Rough figures, taken from calculations and perturbed at random

When the 1NN complex of La at a site normally held by Hf with N at a site normally held by O in monoclinic HfO2 is calculated with approximate HSE06 (remark: La_Hf–N_O(+5) may not be converged; N_O(+5) may not be converged), the binding energy of the +5 complex is 1.11 eV.